{"formula": "bismuth niobate", "sg": "No. 52", "case": "O self-interstitial (Oᵢ), at the chemical potential limit most favorable to the defect", "xc": "ML-r2SCAN with HSE06 band edges", "remark": "further charges may be stable", "formation energy at the VBM for charge state 0 [eV]": 2.4}
{"formula": "In2O3", "sg": "R-3c", "case": "Cr on In's site, in the growth that favours it most", "xc": "ML-r2SCAN with HSE06 band edges", "remark": "further charges may be stable", "formation energy at the VBM for charge state 0 [eV]": 0.4}
{"formula": "GaBiF6", "sg": "R-3", "case": "Ga vacancy, in the growth that favours it most", "xc": "ML-r2SCAN with HSE06 band edges", "remark": "further charges may be stable", "formation energy at the VBM for charge state 0 [eV]": 5.4}
{"formula": "CdSiAsP", "sg": "No. 24", "case": "missing Cd atom (V_Cd), at the chemical potential limit most favorable to the defect", "xc": "ML-r2SCAN with HSE06 band edges", "remark": "further charges may be stable", "formation energy at the VBM for charge state 0 [eV]": 2.6}
{"formula": "zinc germanium nitride", "sg": "No. 2", "case": "N-on-Ge antisite defect (N_Ge), at the chemical potential limit most favorable to the defect", "xc": "ML-r2SCAN with HSE06 band edges", "remark": "further charges may be stable", "formation energy at the VBM for charge state 0 [eV]": 7.2}
{"formula": "monoclinic perovskite bismuth scandate", "case": "C atom occupying a Bi lattice site (C_Bi), at the chemical potential limit most favorable to the defect", "xc": "ML-r2SCAN with HSE06 band edges", "remark": "further charges may be stable", "formation energy at the VBM for charge state 0 [eV]": 3.6}
{"formula": "Be₂GeSiP₄", "sg": "No. 82", "case": "Sb atom occupying a Ge lattice site (Sb_Ge), at the chemical potential limit most favorable to the defect", "xc": "ML-r2SCAN with HSE06 band edges", "remark": "further charges may be stable", "formation energy at the VBM for charge state 0 [eV]": 1.8}
{"formula": "carlfriesite (CaTe₃O₈)", "case": "Bi atom occupying an O lattice site (Bi_O), at the chemical potential limit most favorable to the defect", "xc": "ML-r2SCAN with HSE06 band edges", "remark": "further charges may be stable", "formation energy at the VBM for charge state 0 [eV]": 5.2}